{"compound": "Ag₂BaCrS₄", "space_group": "I222, no. 23", "system": "vacant Ba site", "method": "ML-r2SCAN+rVV10 with HSE06 band edges", "remark": "further charges may be stable", "donor level (0/+1) above Ev [eV]": 0.01}
{"compound": "Ba2OTe", "space_group": "P4/nmm", "system": "Cl on O's site", "method": "ML-r2SCAN+rVV10 with HSE06 band edges", "remark": "further charges may be stable", "donor level (0/+1) above Ev [eV]": 2.62}
{"compound": "InO₃Sc", "space_group": "P4₂nm, no. 102", "system": "F incorporated on the O sublattice", "method": "ML-hybrid DFT (HSE06)", "remark": "further charges may be stable", "donor level (0/+1) above Ev [eV]": 4.09}
{"compound": "InLaO₄Sr", "space_group": "Pca2₁, no. 29", "system": "vacant O site", "method": "ML-DD-RSH-CAM", "remark": "further charges may be stable", "donor level (0/+1) above Ev [eV]": 3.62}
{"compound": "polar orthorhombic O₂Zr", "system": "interstitial H", "method": "ML-r2SCAN with HSE06 band edges", "remark": "further charges may be stable", "donor level (0/+1) above Ev [eV]": 4.06}
{"compound": "B₂₆P₃", "space_group": "P-1, no. 2", "system": "P-on-B antisite defect", "method": "ML-hybrid DFT (HSE06)", "remark": "further charges may be stable", "donor level (0/+1) above Ev [eV]": 1.85}
{"compound": "CsSiAsTe", "space_group": "P-1", "system": "Sm on Cs's site", "method": "ML-r2SCAN with HSE06 band edges", "remark": "further charges may be stable; 4f levels left out", "donor level (0/+1) above Ev [eV]": 1.27}
{"compound": "In2AlAsP2", "space_group": "I-4m2", "system": "Se on P's site", "method": "ML-hybrid DFT (HSE06)", "remark": "further charges may be stable", "donor level (0/+1) above Ev [eV]": 1.71}
{"compound": "CaInGaO4", "space_group": "Cmcm", "system": "Cl on O's site", "method": "ML-r2SCAN with HSE06 band edges", "remark": "further charges may be stable", "donor level (0/+1) above Ev [eV]": 3.33}
{"compound": "C₃Y₄", "space_group": "I-43d, no. 220", "system": "Al incorporated on the C sublattice", "method": "ML-hybrid DFT (HSE06)", "remark": "further charges may be stable", "donor level (0/+1) above Ev [eV]": 0.25}
{"compound": "Cu₂Se₃Ti", "space_group": "C2/m, no. 12", "system": "interstitial H", "method": "ML-DD-RSH-CAM", "remark": "further charges may be stable", "donor level (0/+1) above Ev [eV]": 0.57}
{"compound": "Bi₄P₆Se₁₈", "space_group": "P-1, no. 2", "system": "F incorporated on the Se sublattice", "method": "ML-r2SCAN+rVV10 with HSE06 band edges", "remark": "further charges may be stable", "donor level (0/+1) above Ev [eV]": 1.50}
{"compound": "P₂Zn", "space_group": "P4₃2₁2, no. 96", "system": "O incorporated on the P sublattice", "method": "ML-DD-RSH-CAM", "remark": "further charges may be stable", "donor level (0/+1) above Ev [eV]": 1.15}
{"compound": "AgLaSSe₂Sr", "space_group": "Cmcm, no. 63", "system": "Zr incorporated on the La sublattice", "method": "ML-hybrid DFT (HSE06)", "remark": "further charges may be stable", "donor level (0/+1) above Ev [eV]": 1.85}
{"compound": "B₄CaO₇", "space_group": "Pmn2₁, no. 31", "system": "O interstitial", "method": "ML-DD-RSH-CAM", "remark": "further charges may be stable", "donor level (0/+1) above Ev [eV]": 2.73}
{"compound": "Ge₂K₂Mg₂O₇", "space_group": "P-31m, no. 162", "system": "vacant O site", "method": "ML-r2SCAN with HSE06 band edges", "remark": "further charges may be stable", "donor level (0/+1) above Ev [eV]": 2.36}
{"compound": "Cu₃MoO₆", "space_group": "Ia-3, no. 206", "system": "Mo-on-Cu antisite defect", "method": "ML-hybrid DFT (HSE06)", "remark": "further charges may be stable", "donor level (0/+1) above Ev [eV]": 2.30}
{"compound": "AsInMgS", "space_group": "P4mm, no. 99", "system": "vacant As site", "method": "ML-hybrid DFT (HSE06)", "remark": "further charges may be stable", "donor level (0/+1) above Ev [eV]": 0.93}
{"compound": "AgKSe₂", "space_group": "R3, no. 146", "system": "Se-on-Ag antisite defect", "method": "ML-r2SCAN+rVV10 with HSE06 band edges", "remark": "further charges may be stable", "donor level (0/+1) above Ev [eV]": 0.53}
{"compound": "Cs₃LaNb₂O₈", "space_group": "P-3m1, no. 164", "system": "Nb-on-Cs antisite defect", "method": "ML-DD-RSH-CAM", "remark": "further charges may be stable", "donor level (0/+1) above Ev [eV]": 6.32}
{"compound": "Hg₂O₄Si", "space_group": "Pnma, no. 62", "system": "vacant O site", "method": "ML-r2SCAN with HSE06 band edges", "remark": "further charges may be stable", "donor level (0/+1) above Ev [eV]": 1.51}
{"compound": "As₄Ca₃Cu₂Zn₂", "space_group": "P-3m1, no. 164", "system": "La incorporated on the Ca sublattice", "method": "ML-hybrid DFT (HSE06)", "remark": "further charges may be stable", "donor level (0/+1) above Ev [eV]": 0.51}
{"compound": "As₂Cs₂InLi", "space_group": "Cmce, no. 64", "system": "vacant As site", "method": "ML-hybrid DFT (HSE06)", "remark": "further charges may be stable", "donor level (0/+1) above Ev [eV]": 1.18}
{"compound": "BiInS₃", "space_group": "C2/m, no. 12", "system": "Zn incorporated on the In sublattice", "method": "ML-hybrid DFT (HSE06)", "remark": "further charges may be stable", "donor level (0/+1) above Ev [eV]": 0.29}
{"compound": "Dy6NpO12", "space_group": "R-3", "system": "O vacancy", "method": "ML-DD-RSH-CAM", "remark": "further charges may be stable; 4f levels left out", "donor level (0/+1) above Ev [eV]": 4.45}
{"compound": "Ag2In2SnS6", "space_group": "C2/m", "system": "In on Sn's site", "method": "ML-hybrid DFT (HSE06)", "remark": "further charges may be stable", "donor level (0/+1) above Ev [eV]": 0.07}
{"compound": "ordered Al₀.₀₆₂₅In₀.₅Ga₀.₄₃₇₅Sb", "space_group": "Cc, no. 9", "system": "Sb-on-In antisite defect", "method": "ML-r2SCAN+rVV10 with HSE06 band edges", "remark": "further charges may be stable", "donor level (0/+1) above Ev [eV]": 0.59}
{"compound": "ordered AlSb₀.₁₂₅P₀.₈₇₅", "space_group": "F-43m, no. 216", "system": "Sb-on-Al antisite defect", "method": "ML-r2SCAN with HSE06 band edges", "remark": "further charges may be stable", "donor level (0/+1) above Ev [eV]": 1.18}
{"compound": "MnS₂", "space_group": "R3m, no. 160", "system": "F incorporated on the S sublattice", "method": "ML-DD-RSH-CAM", "remark": "further charges may be stable", "donor level (0/+1) above Ev [eV]": 0.48}
{"compound": "F₁₀ZnZr₂", "space_group": "C2/c, no. 15", "system": "vacant F site", "method": "ML-DD-RSH-CAM", "remark": "further charges may be stable", "donor level (0/+1) above Ev [eV]": 8.97}
{"compound": "Ni2Sc2O7", "space_group": "Fd-3m", "system": "F on O's site", "method": "ML-r2SCAN with HSE06 band edges", "remark": "further charges may be stable", "donor level (0/+1) above Ev [eV]": 1.58}